These calculated values have been blurred a little, so none is exact

A complex of substitutional Ga on the Hf sublattice and Sr in place of one Hf atom in Hf0.5Zr0.5O2 in hafnia's polar orthorhombic form, with Hf and Zr in alternate (001) planes was studied in approximate HSE06 (remark: the host may rearrange around Ga_Hf–Sr_Hf(-1)), where its reaction energy gain for Ga_Hf(-1) + Sr_Hf(0) → Ga_Hf–Sr_Hf(-1) equals 1.27 eV.
Within approximate HSE06, the N_O-N_O pair in monoclinic Ga2O3 is found to have a E_B (neutral) of 2.23 eV.
Within approximate DFT (r2SCAN), vacancy-assisted diffusion of substitutional vanadium on titanium sites in Ti (titanium) (P6₃/mmc) (hcp) (remark: The search reached its limit of time before it had tried every likely hop, so a lower path is likelier than usual) is found to have an E_m (3D) of 0.77 eV.
Substitutional Ca on the Be sublattice diffusing with a Be vacancy in charge state -2 in wurtzite BeO was studied in approximate r2SCAN, where its migration barrier (within the (0 0 1) plane) equals 3.03 eV.
Within approximate HSE06, a Mg atom occupying a C site paired with substitutional S on the C sublattice in diamond (C) is found to have an energy gain upon Mg_C(-1) + S_C(+1) → Mg_C–S_C(0) of 5.8 eV.
Within approximate HSE06, a complex of Ti substituting for Si and a missing Si atom in β-Si3N4 (remark: the host may rearrange around Ti_Si–v_Si(-1); the host may rearrange around Ti_Si–v_Si(-2); Ti_Si–v_Si can rearrange into a lower defect) is found to have a transition level above valence band (-1/-2) of 1.22 eV.
Au atom at an interstitial site, q = -1 in BAs (F-43m) (zinc-blende) was studied in approximate r2SCAN, where its long-range migration barrier (within the (1 1 -1) plane) equals 1.91 eV.
The nearest-neighbour pair of substitutional S on the O site and S substituting for O in wurtzite ZnO was studied in approximate HSE06 (remark: the host may rearrange around S_O(+2)), where its complex binding energy with E_F at the valence band's top equals 0.57 eV.
Within approximate HSE06, the Al_Si-Mg_Si pair in alpha-quartz SiO2 (remark: the host may rearrange around Al_Si–Mg_Si(+2); the host may rearrange around Mg_Si(+1); a lower state of Mg_Si(+1) may be missing) is found to have a binding energy (Fermi level at the valence band's top) of 1.49 eV.
W at a site normally held by Hf directly beside substitutional Sr on the Hf site in monoclinic HfO2 (P21/c) was studied in approximate HSE06, where its distance of the 0/-1 level below the conduction band equals 2.49 eV.
The Te_Si-V_Si complex in diamond cubic Si (Fd-3m) was studied in approximate HSE06, where its energy of the +1/0 transition below the conduction band bottom equals 0.97 eV.
Within approximate HSE06, Si on the Ga sublattice and a vacancy on the As sublattice on neighbouring sites in CuAu-I ordered InGaAs2 (an ordered alloy) is found to have a neutral binding energy of 0.26 eV.
Within approximate HSE06, a single Hf atom replacing Ge in the first coordination shell of N on the O sublattice in quartz-type GeO2 (remark: the host may rearrange around Hf_Ge–N_O(+2); the host may rearrange around N_O(+2)) is found to have a charge-conserving binding energy for Hf_Ge(0) + N_O(+2) → Hf_Ge–N_O(+2) of 0.65 eV.
Within approximate HSE06, Hf substituting for Al as a nearest neighbour of a vacant Al site in rhombohedral perovskite LaAlO3 (remark: the host may rearrange around Hf_Al–v_Al(+1)) is found to have a binding energy for Hf_Al(+1) + v_Al(0) → Hf_Al–v_Al(+1) of -0.12 eV.
Within approximate HSE06, one Si atom in place of a host Al atom immediately neighbouring Mg at a site normally held by Al in theta-Al2O3 (C2/m) is found to have a fixed-charge binding energy (q = 0) of 0.67 eV.
F on C's site next to vanadium (V, which isn't a vacancy) on Si's site in 4H-SiC (P63mc) was studied in approximate HSE06 hybrid DFT, where its Eb for F_{C} (q = 0) + vanadium_{Si} (q = -1) → (F_{C}–vanadium_{Si}) (q = -1) (positive means attraction) equals 2.03 eV.
Within approximate HSE06, the nearest-neighbour configuration of Al occupying one Sc site and Zr on the Sc sublattice in bixbyite Sc2O3 is found to have a pair binding energy (Al_Sc(0) + Zr_Sc(-1) → Al_Sc–Zr_Sc(-1)) of 0.36 eV.
Within approximate HSE06, substitutional F on the O sublattice paired with Sn replacing an In atom in bixbyite In2O3 is found to have a binding energy for E_F pinned at the conduction band's bottom of -0.54 eV.
Within approximate HSE06, an extra H atom between lattice sites paired with the Nb_Zr substitutional defect at nearest-neighbour distance in monoclinic ZrO2 is found to have a charge-conserving binding energy for Nb_Zr(0) + H_i(-1) → Nb_Zr–H_i(-1) of 0.71 eV.
S atom at an interstitial site, q = +2 in cubic BN (unpaired electrons: 2) was studied in approximate HSE06 (remark: If the spin changes on the way, to 0 unpaired electrons, the barrier in r2SCAN could be as low as 4.10 eV; If the spin changes on the way, to 0 unpaired electrons, the barrier in HSE06 could be as low as 4.08 eV), where its migration barrier (in all three dimensions) equals 4.46 eV.
Within approximate HSE06, substitutional O on the N site and substitutional Mg on the Al site side by side in wurtzite AlN is found to have a binding energy in the neutral charge state of 5.94 eV.
Si on La's site next to Si on La's site in hexagonal La2O3 (P-3m1) was studied in approximate HSE06, where its ε(+3/+2) above the valence band maximum equals 0.51 eV.
Within approximate r2SCAN, Co(i), q = +1 in ZnS (F-43m) (zinc-blende, unpaired electrons: 2) is found to have an activation energy for migration (in all three dimensions) of 0.68 eV.
Ga_int, q = +3 in YF3 (Pnma) (orthorhombic) was studied in approximate r2SCAN, where its migration energy (along [0 1 0]) equals 1.83 eV.
Within approximate HSE06, B occupying one Ge site as a nearest neighbour of a single As atom replacing Ge in germanium is found to have a binding energy evaluated at mid-gap of 0.31 eV.
Within approximate r2SCAN, H interstitial in charge state +1 in rutile SnO2 is found to have an activation energy for migration (along [0 0 1]) of 0.43 eV.
Within approximate HSE06, Al interstitial in the +3 charge state in Si2N2O (orthorhombic) is found to have a hopping barrier for long-range diffusion (along [0 0 1]) of 0.43 eV.
Within approximate HSE06, the indium vacancy beside silicon substituting for indium in ZB InP (remark: Si_In–v_In can rearrange into a lower defect; v_In can rearrange into a lower defect) is found to have a binding energy (positive if they attract) (Si_In(+1) + v_In(-3) → Si_In–v_In(-2)) of 1.11 eV.
Mg on the Y site paired with a Y vacancy [-4] in bixbyite Y2O3 was studied in approximate HSE06 (remark: The guest and the vacancy have formal charges of one sign, so they may repel, and be kept together only by the definition), where its activation energy for migration (in all three dimensions) equals 2.34 eV.
A nearest-neighbor pair of Ca in place of one Ga atom and substitutional Be on the Ga sublattice in wurtzite GaN (P63mc) was studied in approximate HSE06, where its complex binding energy, Be_Ga(-1) + Ca_Ga(0) → Be_Ga–Ca_Ga(-1) equals 0.74 eV.
Interstitial Br in the -1 charge state in HfSiO4 (I41/amd) (zircon-type) was studied in approximate HSE06 (remark: In r2SCAN a form with the displaced host atom further from the guest, or the host further rearranged, lies up to 1.1 eV below the lowest compact form), where its activation energy for migration (along [0 0 1]) equals 0.44 eV.
In_i in the +1 charge state in zircon, ZrSiO4 was studied in approximate r2SCAN, where its hopping barrier for long-range diffusion (along [0 0 1]) equals 0.24 eV.